Approximate values from a learned model for known or invented materials (not first-principles results):

ML-r2SCAN run on YTiN₂ (space group No. 2), neutral V_Ti, Ti-rich finished: unrelaxed defect formation energy = 5 eV
ML-r2SCAN run on As2RhBr6 (space group P42/mnm), neutral Rh vacancy, Rh-rich finished: unrelaxed defect formation energy = 2.5 eV
ML-r2SCAN run on YPdIn (space group No. 189), neutral V_Pd, Pd-rich finished: unrelaxed defect formation energy = 2.0 eV
ML-r2SCAN run on TlSr₂TaO₆ (space group No. 14), neutral V_Ta, Ta-rich finished: unrelaxed defect formation energy = 20 eV
ML-r2SCAN run on SrPt(BO₃)₂ (space group No. 148), neutral V_O, O-rich finished: unrelaxed defect formation energy = 4.7 eV
ML-r2SCAN+rVV10 run on AgTe₂ (space group No. 164), neutral V_Te, Te-rich finished: unrelaxed defect formation energy = 0.9 eV
ML-r2SCAN run on Sc₁₃Zr₃ (space group No. 38), neutral V_Sc, Sc-rich finished: unrelaxed defect formation energy = 2.2 eV
ML-r2SCAN run on Nb₂CrB₂ (space group No. 127), neutral V_Cr, Cr-rich finished: unrelaxed defect formation energy = 2.5 eV
ML-r2SCAN run on FePt₂Be (space group No. 123), neutral V_Pt, Pt-rich finished: unrelaxed defect formation energy = 2.8 eV
ML-r2SCAN run on KGa7WSe2O20 (space group R-3), neutral Ga vacancy, Ga-rich finished: unrelaxed defect formation energy = 10 eV
ML-r2SCAN run on LaMgZn₂Ge₂ (space group No. 164), neutral V_Zn, Zn-rich finished: unrelaxed defect formation energy = 0.50 eV
ML-r2SCAN run on Ca8ZrTi7O24 (space group I4mm), neutral Ca vacancy, Ca-rich finished: unrelaxed defect formation energy = 11 eV
ML-r2SCAN+rVV10 run on MoSn₃As₆ (space group No. 12), neutral V_Sn, Sn-rich finished: unrelaxed defect formation energy = 2.4 eV
ML-r2SCAN run on Cu₂Mg₃HfS₈ (space group No. 53), neutral V_Mg, Mg-rich finished: unrelaxed defect formation energy = 5 eV
ML-r2SCAN run on Sr₁₂As₆N (space group No. 148), neutral V_N, N-rich finished: unrelaxed defect formation energy = 2.7 eV
ML-r2SCAN run on Tb₁₆ZnP₁₅ (space group No. 229), neutral V_Zn, Zn-rich finished: unrelaxed defect formation energy = 1.4 eV
ML-r2SCAN+rVV10 run on Zn₁₄H₂₈Co₃N₆O₂₀P₄ (space group No. 2), neutral V_N, N-rich finished: unrelaxed defect formation energy = 6 eV
ML-r2SCAN run on HfMg₂Zn₅Cu₃Pt₅ (space group No. 131), neutral V_Pt, Pt-rich finished: unrelaxed defect formation energy = 2.1 eV
ML-r2SCAN run on Sr2CuMnO3S (space group P4/nmm), neutral O vacancy, O-rich finished: unrelaxed defect formation energy = 4.7 eV
ML-r2SCAN run on Sm5Co9Cu6 (space group P63/mmc), neutral Sm vacancy, Sm-rich finished: unrelaxed defect formation energy = 2.9 eV
ML-r2SCAN run on MgAuIn (space group No. 189), neutral V_Mg, Mg-rich finished: unrelaxed defect formation energy = 1.4 eV
ML-r2SCAN run on Ba₂LaTeO₆ (space group No. 12), neutral V_Te, Te-rich finished: unrelaxed defect formation energy = 5 eV
ML-r2SCAN run on RhPd (space group Pm-3m), neutral Pd vacancy, Pd-rich finished: unrelaxed defect formation energy = 1.4 eV
ML-r2SCAN run on MgMn₂O₃ (space group No. 38), neutral V_O, O-rich finished: unrelaxed defect formation energy = 6 eV